Estimates for ideal, clean interfaces

I4/mmm MoSi2(101) on P-3m1 CaMg2Bi2(0001) by surrogate r2SCAN+rVV10 (remark: this method failed a lab check: work of separation) -> work of separation per unit area 1.5 J/m²
LiZn(100) [Fd-3m]/Fe(110) [Im-3m] junction by surrogate r2SCAN+rVV10 -> work of separation per unit area 2.7 J/m²
VIr3(100) [Pm-3m]/WC(11-20) [P-6m2] junction by surrogate r2SCAN+rVV10 -> work of separation per unit area 5.6 J/m²
Ga(001) [Cmce]/Si(111) [Fd-3m] junction by surrogate r2SCAN+rVV10 (remark: this method failed a lab check: work of separation) -> work of separation per unit area 2 J/m²
FeRh(110) [Pm-3m]/Ba2PbO4(110) [I4/mmm] junction by surrogate r2SCAN+rVV10 (remark: this method failed a lab check: work of separation) -> work of separation per unit area 2.8 J/m²
Pa-3 PdSb2(100) on Cc Ga2Se3(010) by surrogate r2SCAN+rVV10 (remark: this method failed a lab check: work of separation) -> work of separation per unit area 0.6 J/m²
Li(110) on ThO2(111) (fluorite structure) by surrogate r2SCAN+rVV10 (remark: this method failed a lab check: a work of adhesion's change between two substrates) -> interface separation energy 0.7 J/m²
P-3m1 SrMg2As2(10-11) on Cmc21 BaZnF4(010) by surrogate r2SCAN+rVV10 -> work of separation per unit area 0.5 J/m²
R-3m Bi2Te3(0001) on Fm-3m CsH(100) by surrogate r2SCAN+rVV10 -> work of separation per unit area 0.2 J/m²
N-terminated Ti3AlN(001) with an Al3Sc(111) overlayer by surrogate r2SCAN+rVV10 (remark: this method has passed no lab check, and failed one on pairs that react) -> interface separation energy 2.5 J/m²
Ti5Al2C3(0001) [R-3m]/SnF3(111) [Fm-3m] junction by surrogate r2SCAN+rVV10 (remark: this method failed a lab check: work of separation) -> work of separation per unit area 3.9 J/m²
Cmcm Y3Ge4(001) on C2/c LaNbO4(010) by surrogate r2SCAN+rVV10 (remark: this method failed a lab check: work of separation) -> work of separation per unit area 1.4 J/m²
P-6m2 TaN(11-20) on P21/c LaTaO4(001) by surrogate r2SCAN+rVV10 (remark: this method failed a lab check: work of separation) -> work of separation per unit area 1.7 J/m²
Nb(110) [Im-3m]/CaZrO3(100) [Pnma] junction by surrogate r2SCAN+rVV10 (remark: this method failed a lab check: work of separation) -> work of separation per unit area 2.1 J/m²
Ta5B6(010) [Cmmm]/Mo5Si3(100) [I4/mcm] junction by surrogate r2SCAN+rVV10 -> work of separation per unit area 4.9 J/m²
Co2AlSi2(0001) [P-3m1]/Si(100) [Fd-3m] junction by surrogate r2SCAN+rVV10 (remark: this method failed a lab check: work of separation) -> work of separation per unit area 2.2 J/m²